Neural-network predictions for possibly hypothetical materials (not simulated directly)

We ran ML-DFT (r2SCAN) on Cd2GaF7 in #14 and found that its electron effective mass is 0.45 m_e.